Zn4MgS5 (space group Cm) was studied in ML-r²SCAN shifted to the HSE06 gap, where its refractive index n (λ = 589 nm) equals 2.3.
LaTe$_{4}$Al (space group Cmmm) was studied in ML-r²SCAN, where its A^U equals 2.2.
Within ML-r²SCAN, Ca3PdZn (space group P21/m) is found to have an unscreened plasma energy of the conduction electrons of 3.6 eV.
Within ML-r²SCAN+U, CoSnY$_{2}$O$_{6}$ (space group R-3m) is found to have a maximum atomic magnetic moment μ$_{max}$ of 2.6 μ_B.